ML-r²SCAN predicts that SmCd intermetallic (No. 221) has a ρ(300 K) of 44 μΩ cm. ML-PBEsol + SOC predicts that Y2GeAsIr4 (P-42m) has a ρ(300 K) of 65 μΩ cm. ML-r²SCAN gives Mg₅Ag₄Zn₂ intermetallic (No. 2) a ρ(300 K) of 7 μΩ cm. ML-r²SCAN gives Y2Mn3Fe5Si6C2 (Amm2) a ρ(300 K) of 105 μΩ cm. ML-r²SCAN gives NdTa₁₂Mo₁₀Pt₃Au₂ (No. 11) a ρ(300 K) of 53 μΩ cm. ML-r²SCAN predicts that LiC6 (P6/mmm) has a ρ(300 K) of 4.3 μΩ cm. ML-r²SCAN gives Pd2AgAu (Imma) a ρ(300 K) of 4.5 μΩ cm. ML-r²SCAN gives the zirconium carbide Zr₃C (No. 166) a ρ(300 K) of 63 μΩ cm. ML-PBEsol + SOC predicts that tantalum diphosphide (TaP₂) (No. 66) has a ρ(300 K) of 38 μΩ cm. ML-PBEsol + SOC gives zirconium(III) bromide (ZrBr₃) (No. 193) a ρ(300 K) of 115 μΩ cm. ML-r²SCAN predicts that KCu2Te2 (I4/mmm) has a ρ(300 K) of 36 μΩ cm. ML-r²SCAN predicts that HfCrAl₄ intermetallic (No. 107) has a ρ(300 K) of 31 μΩ cm. ML-r²SCAN gives Rh₅GeB₂ (No. 71) a ρ(300 K) of 28 μΩ cm. ML-GGA-PBEsol gives Mn₂Cr₅Te₂Pd₇Rh₆ (No. 99) a ρ(300 K) of 52 μΩ cm. ML-r²SCAN predicts that Sc3PtAg2 (P-3m1) has a ρ(300 K) of 33 μΩ cm. ML-PBEsol + SOC predicts that Hf₂NbFe intermetallic (No. 156) has a ρ(300 K) of 68 μΩ cm. ML-r²SCAN predicts that Nb₄W₄Mo₃ intermetallic (No. 12) has a ρ(300 K) of 6 μΩ cm. ML-r²SCAN predicts that the potassium copper boride KCuB₄ (No. 191) has a ρ(300 K) of 15 μΩ cm. ML-r²SCAN predicts that LaIrPt2Zn (P-3m1) has a ρ(300 K) of 36 μΩ cm. ML-r²SCAN predicts that LaCo₂Au₂ intermetallic (No. 139) has a ρ(300 K) of 31 μΩ cm. ML-r²SCAN predicts that perovskite CaNbO₃ has a ρ(300 K) of 22 μΩ cm. ML-PBEsol + SOC gives NaTi2Cu7Te2As2 (I-43m) a ρ(300 K) of 89 μΩ cm. ML-r²SCAN gives the lanthanum copper arsenide LaCuAs₂ (No. 42) a ρ(300 K) of 37 μΩ cm. ML-r²SCAN predicts that Ba3Mo2As4 (Cmcm) has a ρ(300 K) of 177 μΩ cm. ML-r²SCAN predicts that YbHgPb intermetallic (No. 189) has a ρ(300 K) of 87 μΩ cm. ML-r²SCAN predicts that the barium rhodium phosphide BaRh₅P₂ (No. 71) has a ρ(300 K) of 28 μΩ cm. ML-GGA-PBEsol gives Sr₂Sc₄InPd₄Ru₂ (No. 12) a ρ(300 K) of 39 μΩ cm. ML-r²SCAN predicts that LiCuBi (F-43m) has a ρ(300 K) of 11 μΩ cm. ML-PBEsol + SOC gives MoPdAu (I4mm) a ρ(300 K) of 15 μΩ cm. ML-r²SCAN predicts that Y₄PdSn₃ intermetallic (No. 25) has a ρ(300 K) of 61 μΩ cm. ML-r²SCAN gives the barium platinum silicide Ba₂Pt₃Si₅ (No. 18) a ρ(300 K) of 68 μΩ cm. ML-r²SCAN gives Mg6FeRu3 (R32) a ρ(300 K) of 52 μΩ cm.